## MnCr₂IrSe₇ [Pmmm]
ML-r2SCAN+rVV10 results
reflectivity at 633 nm: 35.2 %

## PdAs₄ [I4/mmm]
ML-r2SCAN results
reflectivity at 633 nm: 58.9 %

## GdOsB₂ [Pnma]
ML-r2SCAN results
reflectivity at 633 nm: 48.9 %

## Ga9Si10Ge5Au12 [Imm2]
ML-r2SCAN results
reflectivity at 633 nm: 51.8 %